Note: every value here is a machine-learned estimate of the named method's result; none was calculated or measured. Some random noise has been added.

Our ML-HSE06 hybrid DFT estimate of the incremental interstitial binding energy for Zn at an interstitial site bound to a vacant site bordered by one Al in substitutional positions in diamond-cubic Ge (Fd-3m) (remark: all defects neutral) is 3.9 eV.
As for the Al_i defect at the plane of contact between Ir2Si and Si(111) (remark: an idealized interface), the segregation energy (energy change on moving the dopant from inside the semiconductor to its most stable interface site) with ML-r2SCAN meta-GGA comes out at about -3.83 eV.
System: platinum substituting for silicon paired with calcium substituting for silicon (PtSi–CaSi) in zinc-blende SiGe (F-43m, cubic, chemically ordered alloy); functional: ML-HSE06 hybrid DFT; pair binding energy (energy cost of separating the pair) for neutral pair from neutral constituents: 1.06 eV.
For reference, the ML-r2SCAN meta-GGA relaxed separation energy per unit area for the Au(111)/TaSi2(11-21) interface after the addition of 13.0 atoms/nm² of H (remark: not checked against measurements) is about 0.9 J/m2.
